According to an ML model of a learned potential, Se17S83 glass has a dens. of 2.4 g/cm3.